Values estimated by a neural network for known or invented materials (not simulated directly):

ML-r²SCAN+rVV10 run on C3Sb5As (space group P-3, #147) finished: energy of formation = 0.0 eV per atom